Output of a DFT surrogate for real and hypothetical materials (not first-principles results)

With ML-r²SCAN, we obtain for paired Pt-on-Mo and Mo-on-Pt antisites in Mo₅Pt₄ [I4/mmm, no. 139] (charge: 0) a ΔE for site exchange of a nearby atom pair of 1.03 eV.

With ML-r²SCAN, we obtain for LuZr₃N₄ [Pm3̄m, no. 221] a shear elastic modulus of 169 GPa.

With ML-r²SCAN, we obtain for the (110) surface of HfPd4In4 [I4/mmm] a ΔE_H* (r2SCAN) of -0.21 eV.

With ML-r²SCAN, we obtain for PdHf₇O₁₆ [Cc, no. 9] an incompressibility of 196 GPa.

Calculations on Fr6KRbTe4O12 [P21] with ML-r²SCAN+rVV10 yield an effective mass of holes of 10.2 m₀.

With ML-r²SCAN+rVV10, we obtain for ZrSiON glass (32.7 at.% Zr, 1.4 at.% Si, 61.3 at.% O and 4.6 at.% N) (remark: a learned potential made the glass) a per-atom formation energy of -3.48 eV/atom.

With ML-r²SCAN, we obtain for Nb₁₁P₂Ru₃W₂ [Cmmm, no. 65] a shear elastic modulus of 100 GPa.

With ML-r²SCAN+D4, we obtain for the (001) face of Li₄OBr₂ [I4/mmm, no. 139] an ionisation energy of 6.34 eV.

With ML-HSE, we obtain for a Lu interstitial in GdLuO₃ [Pnma, no. 62] (remark: further charges may be stable) a charge-state transition level (0/-) referenced to the VBM of 5.24 eV.

Calculations on Ba₂AlNi₂Cl₁₁ [P3₂, no. 145] with ML-r²SCAN+U yield an estimated bandgap energy of 3.28 eV.

Calculations on amorphous Fe89Si11 oxide with ML-r²SCAN (remark: a learned potential made the glass) yield an ε_s of 13.3.

Calculations on Sn(100) on Bi2O3(−101) (bismite structure) with ML-r²SCAN+rVV10 with HSE06 band edges yield a barrier height Φ_Bn of 1.28 eV.

With ML-r²SCAN, we obtain for SrRh₂(SeO₃)₄ [P2/c, no. 13] a m_e* of 1.94 m₀.

Calculations on Rb₂PuO₂N₄ [C2/m, no. 12] with ML-r²SCAN+rVV10 yield an incompressibility of 37.6 GPa.

Calculations on MgPdCo [P-62m] with ML-r²SCAN yield an ω_p of 4.42 eV.

With ML-r²SCAN, we obtain for amorphous SiO₂/HfO₂ with a mixed-oxide dipole layer (75% Bi, 25% Sn) (remark: a learned potential made the glass; this method failed a lab check; the HfO2 is largely crystalline) a V_t shift of -0.538 V.